A fitted model's guesses for possibly hypothetical materials.

ML-r2SCAN+rVV10 with HSE06 band edges run on SiSnHg4Se8 (#15), silicon vacancy (remark: further charges may be stable) finished: transition level ε(0/-) measured from the VBM = 0.96 eV
ML-DD-RSH-CAM run on Cd2Si2AsP3 (#5), platinum dopant on a cadmium site (remark: further charges may be stable) finished: transition level ε(0/-) measured from the VBM = 1.04 eV